Calculated results with some random noise added

When the nearest-neighbour pair of an extra Cu atom between lattice sites and N occupying one O site in monoclinic HfO2 (space group P21/c) is calculated with approximate HSE06 (remark: N_O–Cu_i(+5) may not be converged), the transition level above valence band (+5/+4) is 0.69 eV.